Q: What does ML-r2SCAN+rVV10 give for a-Sb-Ge-S (19 at.% Ge and 18 at.% S, balance Sb) (remark: a learned potential made the glass)?
A: The tensile modulus is 34.4 GPa.

Q: What does ML-r2SCAN+rVV10 give for a-BSiYON (31.6 at.% B, 8.2 at.% Si, 3.5 at.% Y, 32.4 at.% O and 24.4 at.% N) (remark: a learned potential made the glass)?
A: The tensile modulus is 83 GPa.

Task: estimate the ML-r2SCAN+rVV10 result for amorphous Sn68In26Mg6 oxide (remark: a learned potential made the glass).
Answer: tensile modulus 124 GPa

Q: What does ML-r2SCAN+rVV10 give for amorphous Si13Ge3S76Te8 (remark: a learned potential made the glass)?
A: The tensile modulus is 11.6 GPa.